Estimates, from a fitted model

# ML-estimated elastic constant C33 [gigapascals]; ML-estimated thermal conductivity [W m⁻¹ K⁻¹]; ML-estimated energy of formation [eV/atom]
O8 Re2 Sr1 56, 1.96, -2.0
MnIF 38.2, 1.91, -1.8
Co4 Lu5 Si10 235, 13.3, -0.72
Be3 Br1 F7 Sr1 73, 1.90, -3.5
Cr3O0.01S0.99 226, 6.5, -0.38
Fe0.99Co0.01CO3 132, 4.23, -1.6
Br10 Ce2 Cs2 Ni1 20.7, 0.54, -1.9
SC 8.0, 7.1, 0.37
CoAsO4 141, 7.2, -1.3
Mg0.99Mn0.01O2H2 (space group P-3m1) 48.9, 15.7, -1.9
Ta0.96Nb0.04 282, 53, -0.03
Nb9Li2Pb3 225, 13.1, -0.06
Cu1 Ge2 171, 39.3, 0.02
Ba1 Br1 Cl1 (space group P4/nmm, no. 129) 50, 1.06, -2.8
K2ZrGeO5 132, 2.64, -2.7
Os5 P4 463, 18.0, -0.32